Formula	Symmetry	Method	Plasma energy [eV]
tetragonal La4ScAg	No. 123	ML-r²SCAN	3.12
rhombohedral Sr3Ga3ScTe8	No. 166	ML-r2SCAN+rVV10	1.64
ScCuIr2Fe	R3	ML-r²SCAN	2.46
rhombohedral YRh4Ga3	No. 146	ML-r²SCAN	2.44